Compound & Space group & System & Functional & Remark & Result \\
\hline
amorphous gallium-arsenic-selenium (13 at.% Ga, 51 at.% As and 36 at.% Se) & - & - & ML-r²SCAN+D3 & a learned potential made the glass & predicted bandgap energy with band tails omitted 1.46 eV \\
monoclinic CoNi₇H₁₀C₇N₈O₂ & C2/m & - & ML-r²SCAN+rVV10 & - & formation enthalpy -0.10 eV atom⁻¹ \\
β-(In₀.₂₅Ga₀.₇₅)₂O₃/β-Al₀.₂₅In₀.₂₅Ga₁.₅O₃ heterostructure on β-Ga₂O₃(010) & - & - & an ML model of a dielectric-dependent hybrid + SOC & this method failed a lab check & valence band offset (first layer relative to the second layer) 0.03 eV \\
tetragonal strontium nickel silicide SrNi₂Si₂ (103) & I4/mmm & - & ML-RPBE & - & ΔE_ads(CO) at the RPBE level -1.10 eV \\
tetragonal Li₅Cu₈Au₁₂ intermetallic & P4̄ & (001) surface & ML-r²SCAN & - & vacuum work function 4.47 eV \\
monoclinic Mg₂(PO₄)F & P2₁/c & - & ML-r²SCAN & - & shear modulus of elasticity 61 GPa \\
tetragonal zirconium tin oxide ZrSnO₄ & I4₁/amd & Y_{Zr} & ML-PBE0 & further charges may be stable & (0/-) thermodynamic transition level above the valence band edge 1.00 eV \\
monoclinic Na₂Sc(SO₄)₂·4H₂O & P2₁/c & - & ML-r²SCAN & - & effective hole mass 24.6 m_e \\
RhPd8Au2 & C2/m & - & ML-r²SCAN & - & shear modulus of elasticity 53 GPa \\
monoclinic ordered Hf₀.₂₅Zr₀.₇₅F₄ & C2/c & - & ML-r²SCAN & - & electronic dielectric constant 2.60 \\
trigonal gallium aluminum oxide Ga₂Al₄O₉ & P3̄c1 & Hᵢ & an ML model of the study of a defect (r²SCAN, against HSE06's band edges, with one trapped carrier's self-interaction removed) & further charges may be stable & formation energy of the defect with the Fermi level at mid-gap, under growth conditions that favour it 1.49 eV \\
cubic zinc gold germanide Zn₂AuGe (110) & F4̄3m & - & ML-r²SCAN & - & specific surface energy 0.44 J/m^2 \\
orthorhombic yttrium scandium oxide YScO₃ & Ibca & N_{O}, growth conditions most conducive to defect formation & ML-r²SCAN with HSE06 band edges & further charges may be stable & defect formation energy E^f for a mid-gap Fermi level 1.69 eV \\
NaLiTi8Co8O26 & P1 & - & ML-r²SCAN+U & - & CBM effective mass 17.1 m_e \\
InAlP₂(110) covered by YPt₃ & - & - & ML-r²SCAN & - & interfacial energy γ 0.06 J/m^2 \\
ScSrSb & I4/mmm & - & ML-r²SCAN+rVV10 & - & shear modulus of elasticity 30.9 GPa \\